Machine-learning estimates, not calculations

| Crystal | Symmetry | System | Theory | Result |
|---|---|---|---|---|
| Ge | Fd-3m | H substituting Ge and migrating via a Ge vacancy carrying total charge +1, diamond-cubic | ML-estimated HSE06 | energy barrier for diffusion (excluding formation) 1.28 eV |
| SiC | - | C-site F with an adjacent C vacancy, q = -1, 4H | ML-predicted HSE06 | rate-limiting migration barrier 3.85 eV |